According to ML-r2SCAN, Cd on AlN(000-1) has an interface energy of 1.74 J/m².

At the ML-r2SCAN level, a Ti contact on 4H-SiC(000-1) shows an interface energy of -1.45 J/m².

At the ML-r2SCAN level, a TaC contact on N-terminated diamond(110) shows an interface energy of 5.07 J/m².

At the ML-r2SCAN level, Ti2Cu3 on 6H-SiC(000-1) shows an interface energy of 1.10 J/m².

According to ML-r2SCAN, YGa2 on O-terminated diamond(111) has an interface energy of -4.94 J/m².

According to ML-r2SCAN, an YH2 contact on BeTe(110) has an interface energy of -0.35 J/m².

According to ML-r2SCAN, an ErAs contact on AlGaN2(000-1) has an interface energy of 1.62 J/m².

At the ML-r2SCAN level, a TaRh3 contact on BeTe(110) shows an interface energy of 1.01 J/m².